# Machine-learning estimates for known or invented materials (not first-principles results)

Crystal	Symmetry	Case	Theory	Remark	Result
Fe31O48(10-14) surface	R3, rhombohedral	-	an ML model of the study of adsorption in HSE06+D4 (starting from r2SCAN+rVV10's structures)	-	ΔE_ads of O (HSE06-D4) 2.11 eV
ZrO2 with an AlLu overlayer, interfacial oxygen 2 nm⁻²	-	-	ML-r²SCAN	a learned potential made the glass	W_sep (unrelaxed) 4.11 J/m2
NaCuSi6As6	P-1	-	ML-r²SCAN	-	predicted electronic band gap 1.08 eV
amorphous (Al2O3)0.287(SiO2)0.471(Y2O3)0.184(TiO2)0.059	-	-	an ML model of a learned potential	-	ρ 3.32 g cm⁻³
I-42d SiO2(100) on P63/mmc BaAgP(0001)	-	-	ML-r2SCAN+rVV10 with HSE06 band edges	-	VBM of the film relative to the substrate -5.74 eV
NbAuZnAl	Pmmm	-	ML-r²SCAN	-	modulus of rigidity (G) 75 GPa
DyCu2Al5(1 0 0) surface	Immm, orthorhombic	-	an ML model of the study of adsorption in HSE06 (starting from r2SCAN's structures)	-	HSE06 ΔE_ads(O) -2.01 eV
CaNi(SbO4)2	P-1, triclinic	-	ML-r2SCAN+U	-	effective mass of electrons 4.4 mₑ
Mg2Zn2Co7Ni5Pt2	C2/c, monoclinic	-	ML-r²SCAN	-	ω_p 4.25 eV
Mg3CdAg2GeSe7	P1, triclinic	Ag vacancy defect (Vac_Ag), optimal growth conditions for forming the defect	ML-r2SCAN with HSE06 band edges	further charges may be stable	energy of defect formation with the Fermi level at the gap centre 0.43 eV
Sr2Ti2Tc2Ni2Pb(0 1 -1) surface	P1, triclinic	-	ML-r²SCAN	-	E_surf 1.00 J/m2
Cs2LiAlAsP	P2_1/c, monoclinic	Li/As site exchange, charge: 0	ML-r²SCAN	-	energy cost of swapping two nearby atoms 2.04 eV